Neural-network predictions for known or invented materials

ML-r2SCAN meta-GGA gives Tb5Ge3N9 [P-421c] an electron mass (along c) of 0.64 m_e.
ML-r2SCAN meta-GGA gives ZnCdPd2F12 [P21] an electron mass (along c) of 1.96 m_e.
ML-r²SCAN+U predicts that Ca2VO3 [Immm] has an electron mass (along c) of 1.06 m_e.
ML-r2SCAN meta-GGA predicts that RbDy2Cu3S5 [Cmcm] has an electron mass (along c) of 1.56 m_e.
ML-r²SCAN+rVV10 predicts that Sr3Al2P4 [Pnnm] has an electron mass (along c) of 0.29 m_e.
ML-r2SCAN meta-GGA gives HgAl2SiSb4 [I-42m] an electron mass (along c) of 0.209 m_e.
ML-r2SCAN meta-GGA gives ScIn5GaAl5O18 [Cm] an electron mass (along c) of 0.36 m_e.
ML-r²SCAN+rVV10 predicts that CsKPoS [P3m1] has an electron mass (along c) of 0.224 m_e.
ML-r²SCAN+rVV10 gives TlScSe2 [C2/m] an electron mass (along c) of 1.12 m_e.
ML-r²SCAN+rVV10 gives RbScIn2I6 [R-3] an electron mass (along c) of 6.7 m_e.
ML-r²SCAN+rVV10 gives ZnTeSeO6F2 [P-3] an electron mass (along c) of 1.18 m_e.
ML-r2SCAN meta-GGA predicts that BaPb2IF5 [P4/nmm] has an electron mass (along c) of 0.87 m_e.
ML-r2SCAN meta-GGA predicts that Bi2NCl2F [Ibam] has an electron mass (along c) of 0.55 m_e.
ML-r²SCAN+rVV10 gives ordered MgSn0.5Ge0.5As2 [I-4] an electron mass (along c) of 0.132 m_e.
ML-r²SCAN+rVV10 predicts that La3TiBeInS9 [Immm] has an electron mass (along c) of 2.11 m_e.
ML-r²SCAN+rVV10 predicts that H8As2S [Immm] has an electron mass (along c) of 1.15 m_e.
ML-r2SCAN meta-GGA predicts that B3As2N5O2 [P-1] has an electron mass (along c) of 1.07 m_e.
ML-r2SCAN meta-GGA gives Lu4Hf5Cu2S4O14 [C2/c] an electron mass (along c) of 3.0 m_e.
ML-r²SCAN+rVV10 predicts that CuScSnTe3 [P2_1/m] has an electron mass (along c) of 0.80 m_e.
ML-r2SCAN meta-GGA gives ErTa(PO4)2(SO4) [Cc] an electron mass (along c) of 2.38 m_e.
ML-r²SCAN+U gives CrTeO3 [P21/c] an electron mass (along c) of 1.51 m_e.
ML-r2SCAN meta-GGA gives LaCeO2Se [P3m1] an electron mass (along c) of 3.2 m_e.
ML-r²SCAN+rVV10 gives Rb4MgAs2 [R-3m] an electron mass (along c) of 0.241 m_e.
ML-r2SCAN meta-GGA predicts that ordered Sb2Se2.5S0.5 [R3m] has an electron mass (along c) of 0.68 m_e.